Approximate values from a learned model (not calculations).

CaCu in contact with amorphous ZrO<sub>2</sub>
functional: ML-r2SCAN meta-GGA
remark: a learned potential made the glass; this method failed a lab check
effective work function: 3.56 eV

crystalline Nb<sub>3</sub>Mn in contact with amorphous HfO<sub>2</sub>, with 2 O/nm² at the interface
functional: ML-r2SCAN meta-GGA
remark: a learned potential made the glass; this method failed a lab check
effective work function: 3.86 eV

OsMo in contact with amorphous SiO<sub>2</sub>
functional: ML-r2SCAN meta-GGA
remark: a learned potential made the glass; this method failed a lab check
effective work function: 4.12 eV

crystalline V<sub>3</sub>TiN<sub>4</sub> in contact with amorphous Al<sub>2</sub>O<sub>3</sub>
functional: ML-r2SCAN meta-GGA
remark: a learned potential made the glass; this method failed a lab check
effective work function: 3.77 eV

crystalline Hf<sub>3</sub>Ca in contact with amorphous Al<sub>2</sub>O<sub>3</sub>, with 4.5 O/nm² at the interface
functional: ML-r2SCAN meta-GGA
remark: a learned potential made the glass; this method failed a lab check
effective work function: 3.26 eV

crystalline Tc on amorphous HfSiO4 with 7 O/nm² between them
functional: ML-r2SCAN meta-GGA
remark: a learned potential made the glass; this method failed a lab check
effective work function: 5.34 eV

largely disordered Ca in contact with amorphous SiO<sub>2</sub>
functional: ML-r2SCAN meta-GGA
remark: a learned potential made the glass; this method failed a lab check
effective work function: 2.93 eV

In<sub>3</sub>Ni in contact with amorphous ZrO<sub>2</sub>, with 7 O/nm² at the interface
functional: ML-r2SCAN meta-GGA
remark: a learned potential made the glass; this method failed a lab check
effective work function: 4.78 eV

crystalline Pd3Ir on amorphous ZrO2
functional: ML-r2SCAN meta-GGA
remark: a learned potential made the glass; this method failed a lab check
effective work function: 4.99 eV

Zr<sub>3</sub>Ru in contact with amorphous Al<sub>2</sub>O<sub>3</sub>
functional: ML-r2SCAN meta-GGA
remark: a learned potential made the glass; this method failed a lab check
effective work function: 3.66 eV

Al3Ir on amorphous SiO2
functional: ML-r2SCAN meta-GGA
remark: a learned potential made the glass; this method failed a lab check
effective work function: 3.91 eV

crystalline Ta<sub>3</sub>Hf in contact with amorphous ZrO<sub>2</sub>
functional: ML-r2SCAN meta-GGA
remark: a learned potential made the glass; this method failed a lab check
effective work function: 3.65 eV

crystalline NiBi in contact with amorphous ZrO<sub>2</sub>, with 4.5 O/nm² at the interface
functional: ML-r2SCAN meta-GGA
remark: a learned potential made the glass; this method failed a lab check
effective work function: 4.82 eV

Cd3Al on amorphous HfSiO4
functional: ML-r2SCAN meta-GGA
remark: a learned potential made the glass; this method failed a lab check
effective work function: 3.98 eV

Zr<sub>3</sub>Ir in contact with amorphous ZrO<sub>2</sub>, with 7 O/nm² at the interface
functional: ML-r2SCAN meta-GGA
remark: a learned potential made the glass; this method failed a lab check
effective work function: 3.57 eV

Hf3Cd on amorphous HfSiO4
functional: ML-r2SCAN meta-GGA
remark: a learned potential made the glass; this method failed a lab check
effective work function: 3.87 eV

Ir<sub>3</sub>Rh in contact with amorphous Al<sub>2</sub>O<sub>3</sub>
functional: ML-r2SCAN meta-GGA
remark: a learned potential made the glass; this method failed a lab check
effective work function: 4.95 eV

crystalline Zr3HfC4 on amorphous HfSiO4
functional: ML-r2SCAN meta-GGA
remark: a learned potential made the glass; this method failed a lab check
effective work function: 4.73 eV

Ir<sub>3</sub>Zr in contact with amorphous Al<sub>2</sub>O<sub>3</sub>, with 7 O/nm² at the interface
functional: ML-r2SCAN meta-GGA
remark: a learned potential made the glass; this method failed a lab check
effective work function: 5.30 eV

SbTa in contact with amorphous SiO<sub>2</sub>
functional: ML-r2SCAN meta-GGA
remark: a learned potential made the glass; this method failed a lab check
effective work function: 4.55 eV

crystalline Nb<sub>3</sub>Pt in contact with amorphous HfO<sub>2</sub>, with 7 O/nm² at the interface
functional: ML-r2SCAN meta-GGA
remark: a learned potential made the glass; this method failed a lab check
effective work function: 4.19 eV

largely disordered Al<sub>3</sub>Cd in contact with amorphous HfO<sub>2</sub>, with 4.5 O/nm² at the interface
functional: ML-r2SCAN meta-GGA
remark: a learned potential made the glass; this method failed a lab check
effective work function: 3.50 eV

Sr<sub>3</sub>Si in contact with amorphous Al<sub>2</sub>O<sub>3</sub>
functional: ML-r2SCAN meta-GGA
remark: a learned potential made the glass; this method failed a lab check
effective work function: 3.20 eV

Mo3Be on amorphous SiO2
functional: ML-r2SCAN meta-GGA
remark: a learned potential made the glass; this method failed a lab check
effective work function: 4.06 eV